Within ML-r2SCAN on a learned potential's paths, H migration by the vacancy mechanism in Bi(HF)(BF4)2F [P21/m] (charge: 1, path: the easiest) is found to have a migration barrier of 1.29 eV.